Surrogate-model predictions for materials that may not exist (not simulated directly)

ML-r2SCAN with HSE06 band edges run on calcium strontium oxide (Ca₂SrO₃) (Immm, No. 71), calcium self-interstitial (Caᵢ), in the growth that favours it most (remark: further charges may be stable) finished: formation energy for EF in the middle of the band gap = 3.34 eV